Estimates for ideal, clean interfaces

Ti(0001) bonded to V-terminated V3Si(111) (A15 structure) | estimated r2SCAN+rVV10 (remark: this method has passed no lab check, and failed one on pairs that react) | work of separation 4.44 J/m²
FeB(001) (Pnma)/Si3Ge(210) (P-4m2) [diamond structure (310)] | estimated r2SCAN+rVV10 (remark: this method failed a lab check: work of separation) | work of separation 2.72 J/m²
Ni(110) (Fm-3m)/TaSb2(10-1) (C2/m) | estimated r2SCAN+rVV10 | work of separation 2.45 J/m²
ScB12(110) (Fm-3m)/Ti2GaN(0001) (P6_3/mmc) | estimated r2SCAN+rVV10 | work of separation 5.77 J/m²